According to ML-r²SCAN+rVV10 with HSE06 band edges, Ru(0001) deposited on MgSe$_{2}$(100) (remark: this method failed a lab check) has a Schottky barrier Φ$_{n}$ of 1.73 eV.